Machine-learning estimates, not calculations

Ge (Fd-3m), hafnium hopping via vacancies, diamond-cubic, on Ge's site, paired with a vacancy of Ge, charge -1 by ML-estimated r2SCAN → energy barrier for diffusion (excluding formation) 1.69 eV
BeO (P63mc), 0 state of Pt in interstitial configuration, wurtzite by ML-estimated r2SCAN → long-range migration barrier 1.01 eV